Values estimated by a neural network for real and hypothetical materials.

Calculations on the interface of GeSn (3.125% Sn) with InP, coherently strained to (110)-oriented In₀.₇₅Al₀.₂₅P₀.₉₃₇₅Sb₀.₀₆₂₅ with ML-HSE06+SOC (remark: this method failed a lab check) yield a ΔE_v (Ge₀.₉₆₈₇₅Sn₀.₀₃₁₂₅ relative to InP) of 1.00 eV.

With ML-HSE06+SOC, we obtain for the interface of In₀.₉₃₇₅Al₀.₀₆₂₅As₀.₉₃₇₅Sb₀.₀₆₂₅ with ZnSeTe (31.25% Te), coherently strained to (001)-oriented CdSe (remark: this method failed a lab check) a ΔE_v (In₀.₉₃₇₅Al₀.₀₆₂₅As₀.₉₃₇₅Sb₀.₀₆₂₅ relative to ZnSe₀.₆₈₇₅Te₀.₃₁₂₅) of 0.33 eV.

Calculations on In0.0625Al0.9375As/Al0.75Ga0.25As on GaAs(110) with ML-HSE06+SOC (remark: this method failed a lab check) yield a ΔE_v (In₀.₀₆₂₅Al₀.₉₃₇₅As relative to Al₀.₇₅Ga₀.₂₅As) of -0.06 eV.

Calculations on the interface of HgZnTe (62.5% Hg) with AlAsSb (75% Sb), coherently strained to (110)-oriented MgTe with ML-HSE06+SOC (remark: this method failed a lab check) yield a ΔE_v (Hg₀.₆₂₅Zn₀.₃₇₅Te relative to AlAs₀.₂₅Sb₀.₇₅) of -0.02 eV.